Surrogate-model predictions

formula  symmetry  case  functional  migration barrier [eV]
fluorite-type NiSi₂  No. 225  Si-vacancy-assisted migration of Si-site Te  ML-r²SCAN  1.82
hexagonal La₂O₃  No. 164  interstitial Ta (Taᵢ) diffusion, q = +2  ML-estimated r²SCAN  1.89
ordered ferroelectric Hf₀.₅Zr₀.₅O₂  No. 7  interstitial Cd (Cdᵢ) diffusion, q = 0  surrogate HSE  1.34
monoclinic O₂Zr  No. 14  interstitial W (Wᵢ) diffusion, q = +3  ML-estimated r²SCAN  2.66
anatase O₂Ti  No. 141  interstitial H (Hᵢ) diffusion, q = -1  ML-estimated r²SCAN  0.74
bulk 2H-MoS₂  No. 194  interstitial H (Hᵢ) diffusion, q = +1  ML-predicted r²SCAN  0.55
rutile O₂Sn  No. 136  O-vacancy-assisted migration of O-site S, q = 0  ML-predicted r²SCAN  3.08
3C-CSi  No. 216  Si-vacancy-assisted migration of Si-site I, q = -1  ML-predicted r²SCAN  4.57
bixbyite O₃Sc₂  No. 206  O-vacancy-assisted migration of O-site S, q = +2  surrogate HSE  2.03
zinc-blende SeZn  No. 216  interstitial Hf (Hfᵢ) diffusion, q = +2  estimated HSE  1.53
orthorhombic N₂OSi₂  No. 36  interstitial Cr (Crᵢ) diffusion, q = 0  ML-predicted HSE  0.39
BN  F-43m  Be migration by the interstitial mechanism, zinc-blende, charge +2  estimated r²SCAN  1.72
orthorhombic F₃Y  No. 62  interstitial Co (Coᵢ) diffusion, q = 0  estimated r²SCAN  0.72
zinc-blende AlAs  No. 216  interstitial Co (Coᵢ) diffusion, q = 0  estimated r²SCAN  0.42
zircon-type O₄SiZr  No. 141  interstitial Pd (Pdᵢ) diffusion, q = 0  ML-HSE  0.12
GeO2  P42/mnm  Te migration by the vacancy mechanism, rutile, on O's site, paired with a vacancy of O, charge +2  surrogate HSE  3.12
rhombohedral LiO₃Ta  No. 161  O-vacancy-assisted migration of O-site As, q = +1  ML-estimated r²SCAN  2.55
WS2  P63/mmc  Zr migration by the interstitial mechanism, bulk 2H, charge +1  ML-r²SCAN  1.72
θ-Al₂O₃  No. 12  interstitial F (Fᵢ) diffusion, q = +1  estimated r²SCAN  1.31
ordered zinc-blende In₀.₅Ga₀.₅As  No. 115  interstitial Pd (Pdᵢ) diffusion, q = +1  ML-estimated HSE  0.29
diamond-cubic Ge  No. 227  interstitial Si (Siᵢ) diffusion, q = -2  ML-predicted r²SCAN  0.66
wurtzite GaN  No. 186  interstitial Sc (Scᵢ) diffusion, q = +3  surrogate r²SCAN  1.65
garnet Al₅O₁₂Y₃  No. 230  interstitial Ta (Taᵢ) diffusion, q = +1  ML-r²SCAN  1.26
rhombohedral AlLaO₃  No. 167  interstitial Fe (Feᵢ) diffusion, q = +1  ML-predicted HSE  1.79